Estimates for ideal, clean interfaces

At the surrogate r²SCAN+rVV10 level, Fd-3m LuIr2(111) on P213 CoSi(100) shows a work per unit area to separate the interface into two free surfaces of 4.06 J m-2.
According to surrogate r²SCAN+rVV10, trigonal PdTe2 (0001)/hexagonal Re (0001) has a work per unit area to separate the interface into two free surfaces of 2.3 J m-2.
According to surrogate r²SCAN+rVV10, tetragonal NbP (001)/tetragonal Zr9S2 (001) has a work per unit area to separate the interface into two free surfaces of 4.16 J m-2.
According to surrogate r²SCAN+rVV10, P4/mbm Hf3Si2(100) on P63/mmc Na3Sb(10-10) (remark: this method failed a lab check: work of separation) has a work per unit area to separate the interface into two free surfaces of 1.17 J m-2.
At the surrogate r²SCAN+rVV10 level, La(001) on LiNbO3(11−20) (lithium niobate structure) (remark: this method failed a lab check: a work of adhesion's change between two substrates) shows a reversible work per unit area to separate the interface into two free surfaces of 1.84 J m-2.
At the surrogate r²SCAN+rVV10 level, monoclinic Ta6S (001)/tetragonal Pt2Si (101) shows a work per unit area to separate the interface into two free surfaces of 4.2 J m-2.
At the surrogate r²SCAN+rVV10 level, rhombohedral BiI3 (0001)/trigonal Ge2Sb2Te5 (0001) shows a work per unit area to separate the interface into two free surfaces of 0.27 J m-2.
At the surrogate r²SCAN+rVV10 level, trigonal Li2CeP2 (0001)/orthorhombic PbBr2 (001) shows a work per unit area to separate the interface into two free surfaces of 0.37 J m-2.
At the surrogate r²SCAN+rVV10 level, monoclinic SnNb2O6 (100)/hexagonal Al5C3N (0001) shows a work per unit area to separate the interface into two free surfaces of 0.39 J m-2.
At the surrogate r²SCAN+rVV10 level, hexagonal Ti2GaN (0001)/trigonal Ti3O (0001) shows a work per unit area to separate the interface into two free surfaces of 4.78 J m-2.
According to surrogate r²SCAN+rVV10, orthorhombic As2SO6 (001)/trigonal BaZnO2 (10-10) has a work per unit area to separate the interface into two free surfaces of 0.53 J m-2.
At the surrogate r²SCAN+rVV10 level, I-42d CuGaS2(101) on R-3m LaCuO2(01-12) shows a work per unit area to separate the interface into two free surfaces of 1.07 J m-2.
According to surrogate r²SCAN+rVV10, I4/mcm Cr5B3(001) on C2/c BiO2(100) (remark: this method failed a lab check: work of separation) has a work per unit area to separate the interface into two free surfaces of 5.29 J m-2.
According to surrogate r²SCAN+rVV10, monoclinic Ta2O5 (100)/hexagonal LiO (0001) has a work per unit area to separate the interface into two free surfaces of 0.78 J m-2.
At the surrogate r²SCAN+rVV10 level, orthorhombic SrNbO3 (100)/cubic InSb (110) (remark: this method failed a lab check: work of separation) shows a work per unit area to separate the interface into two free surfaces of 1.21 J m-2.
At the surrogate r²SCAN+rVV10 level, cubic YP (100)/cubic SrF2 (110) (remark: this method failed a lab check: work of separation) shows a work per unit area to separate the interface into two free surfaces of 0.91 J m-2.
At the surrogate r²SCAN+rVV10 level, cubic NaI (100)/cubic NdN (100) shows a work per unit area to separate the interface into two free surfaces of 0.38 J m-2.
At the surrogate r²SCAN+rVV10 level, hexagonal Zr5Al3C (0001)/hexagonal Re (0001) shows a work per unit area to separate the interface into two free surfaces of 4.41 J m-2.
At the surrogate r²SCAN+rVV10 level, Fm-3m SrS(100) on Fm-3m GeTe(100) shows a work per unit area to separate the interface into two free surfaces of 0.62 J m-2.
At the surrogate r²SCAN+rVV10 level, P63/mmc Ru(10-10) on I-43d Y2C3(100) shows a work per unit area to separate the interface into two free surfaces of 3.24 J m-2.
At the surrogate r²SCAN+rVV10 level, hexagonal Sc5Si3 (0001)/hexagonal Mo2GaC (0001) shows a work per unit area to separate the interface into two free surfaces of 4.27 J m-2.
According to surrogate r²SCAN+rVV10, tetragonal ZnSnP2 (110)/cubic SiGe (110) has a work per unit area to separate the interface into two free surfaces of 2.53 J m-2.
According to surrogate r²SCAN+rVV10, R3m BaTiO3(11-20) on I4/mmm Ba2ZnN2(001) has a work per unit area to separate the interface into two free surfaces of 0.86 J m-2.
According to surrogate r²SCAN+rVV10, hexagonal YCuO2 (11-20)/cubic NaBr (100) has a work per unit area to separate the interface into two free surfaces of 0.57 J m-2.
At the surrogate r²SCAN+rVV10 level, monoclinic Nb6C5 (11-1)/rhombohedral LaAlO3 (0001) (remark: this method failed a lab check: work of separation) shows a work per unit area to separate the interface into two free surfaces of 1.63 J m-2.
At the surrogate r²SCAN+rVV10 level, hexagonal CoSn (10-10)/monoclinic TaTe2 (20-1) shows a work per unit area to separate the interface into two free surfaces of 1.13 J m-2.
At the surrogate r²SCAN+rVV10 level, cubic HfC (100)/cubic BaMoO3 (100) shows a work per unit area to separate the interface into two free surfaces of 1.92 J m-2.
At the surrogate r²SCAN+rVV10 level, cubic NbN (100)/cubic CoSi (100) shows a work per unit area to separate the interface into two free surfaces of 2.77 J m-2.
At the surrogate r²SCAN+rVV10 level, tetragonal TiAl (101)/tetragonal Mo5Si3 (110) shows a work per unit area to separate the interface into two free surfaces of 3.91 J m-2.
At the surrogate r²SCAN+rVV10 level, ScPO4 (100) (zircon type) with a Ce (111) overlayer (remark: this method failed a lab check: a work of adhesion's change between two substrates) shows a reversible work per unit area to separate the interface into two free surfaces of 1.23 J m-2.
According to surrogate r²SCAN+rVV10, Pm-3m TiIr3(100) on P63/mmc La(0001) has a work per unit area to separate the interface into two free surfaces of 4.16 J m-2.
At the surrogate r²SCAN+rVV10 level, orthorhombic GeSe (100)/hexagonal InN (10-10) shows a work per unit area to separate the interface into two free surfaces of 1.27 J m-2.